Predictions of a model fitted to DFT for real and hypothetical materials (not first-principles results).

[ML-r2SCAN meta-GGA] Ni6AlZn2 (space group C2/m): predicted Eg = 0.00 eV